Calculated results with some random noise added

monoclinic ZrO2 (P21/c), C on O's site next to Ti on Zr's site
functional: approximate HSE06
remark: some electrons of C_O–Ti_Zr(-3) may be the host's own
binding energy of the complex ($\mathrm{C_{O}}$′′ + $\mathrm{Ti_{Zr}}$′ ⇌ ($\mathrm{C_{O}}$-$\mathrm{Ti_{Zr}}$)′′′, > 0 is attractive): -0.72 eV

antiferrodistortive TiSrO$_3$, $\mathrm{Vac_{O}}$–$\mathrm{Sc_{Ti}}$
functional: approximate HSE06
remark: sensitive to the host's soft mode; the perfect host can distort, which the reference lacks
binding energy of the complex ($\mathrm{Sc_{Ti}}$′ + $\mathrm{Vac_{O}}^{••}$ ⇌ ($\mathrm{Sc_{Ti}}$-$\mathrm{Vac_{O}}$)$^{•}$, > 0 is attractive): -0.22 eV

zinc-blende InP (F-43m), Cd on In's site next to interstitial H
functional: approximate HSE06
binding energy of the complex ($\mathrm{Cd_{In}}$′ + $\mathrm{H_{i}}^{•}$ ⇌ ($\mathrm{Cd_{In}}$-$\mathrm{H_{i}}$)$^{×}$, > 0 is attractive): 0.79 eV

GaN, $\mathrm{Vac_{Ga}}$–$\mathrm{In_{Ga}}$
functional: approximate HSE06
remark: In_Ga–v_Ga can rearrange into a lower defect
transition level ε(-3/-2) measured from the VBM: 2.14 eV